Estimated by a model fitted to DFT

Crystal & Theory & Remark & Work of separation [J/m²] \\
\hline
R-3m CuCrO2(1-102) on Fm-3m BaSe(100) & surrogate r²SCAN+rVV10 & - & 0.7 \\
P6$_{3}$/mmc WB$_{2}$(0001) deposited on Immm Sr$_{2}$PdO$_{3}$(001) & surrogate r²SCAN+rVV10 & this method failed a lab check: work of separation & 1.7 \\
α-cristobalite-type SiO$_{2}$(101) with an Ir(111) overlayer & surrogate r²SCAN+rVV10 & this method failed a lab check: a work of adhesion's change between two substrates & 0.4 \\
P6$_{3}$/mmc Mg(10$\bar{1}$1) deposited on C2/m Ni$_{3}$Sn$_{4}$(100) & surrogate r²SCAN+rVV10 & - & 2.2 \\
Pm$\bar{3}$m MgAg(111) deposited on R$\bar{3}$m BaNiF$_{6}$(11$\bar{2}$0) & surrogate r²SCAN+rVV10 & this method failed a lab check: work of separation & 4.2 \\
VN(001) with a Cu(111) overlayer & surrogate r²SCAN+rVV10 & this method has passed no lab check, and failed one on pairs that react & 1.8 \\
P4/mbm Mo$_{3}$B$_{2}$(100) deposited on Pm$\bar{3}$m ScAl$_{3}$(110) & surrogate r²SCAN+rVV10 & - & 4 \\
I4/mmm WSi$_{2}$(110) deposited on Pm$\bar{3}$m PrCd(111) & surrogate r²SCAN+rVV10 & - & 2.6 \\
Fm-3m Al(110) on Pm-3m Ti3AlC(110) & surrogate r²SCAN+rVV10 & - & 4.4 \\
I$\bar{4}$ Cu$_{2}$ZnSnS$_{4}$(100) deposited on Pm$\bar{3}$m TlCl(100) & surrogate r²SCAN+rVV10 & - & 0.2 \\
Pm$\bar{3}$m TaIr$_{3}$(110) deposited on Pnma CaSnO$_{3}$(001) & surrogate r²SCAN+rVV10 & this method failed a lab check: work of separation & 3.2 \\
R$\bar{3}$m RbTmO$_{2}$(0001) deposited on Pnma SrZrO$_{3}$(010) & surrogate r²SCAN+rVV10 & - & 0.3 \\
P6/mmm ThNi$_{2}$(0001) deposited on Fd$\bar{3}$m HfMo$_{2}$(111) & surrogate r²SCAN+rVV10 & - & 4.9 \\
Fm$\bar{3}$m ZrO$_{2}$(110) deposited on R$\bar{3}$ MnTiO$_{3}$(01$\bar{1}$2) & surrogate r²SCAN+rVV10 & - & 2.1 \\
Ni$_{2}$B(101) with a Pd(001) overlayer & surrogate r²SCAN+rVV10 & this method has passed no lab check, and failed one on pairs that react & 3.9 \\
R-3m PdCoO2(0001) on Fddd TiSi2(010) & surrogate r²SCAN+rVV10 & - & 5.2 \\